Estimates, from a fitted model

Columns: ML-estimated band-gap energy [eV]; ML-estimated shear modulus G [gigapascals]
WMoO6, 2.62, 53
Sn0.12Pb0.88Se, 0.09, 26
NaY(BrO3)4, 5.18, 17
SrAg2SnSe4, 1.23, 14
KBi4O6, 2.79, 22
P2/c NaLaMo1.95W0.05O8, 3.79, 29
K0.2Cs0.8EuO2, 3.45, 33
La2Co2S0.8Se1.2O3, 1.42, 42
indium(III) chloride, 5.10, 7.8
Na0.8Ag0.2CNO, 3.93, 11
La6Zn0.3BN3O5.7, 2.51, 55
AuSrTeF, 1.76, 20
Ba0.59Sr0.41Si2, 1.21, 32
Yb1.99Ho0.01O3, 5.03, 67
CaK2O7Ta2, 3.97, 66
VAgS2, 0.70, 32
NaK0.1Cu0.9O2, 1.42, 33
Cs2AgBi0.64Au0.36Br6, 1.94, 9
KCu2BCl2O3, 2.96, 15
CdGa2Se3.3O0.7, 2.46, 22
Zr3SiO8, 5.69, 70
Cs2In0.1Sn0.9I5.93, 1.21, 5.0
Na2CoSn3S8, 1.59, 16
ErAsO4 (I4_1/amd, No. 141), 5.87, 62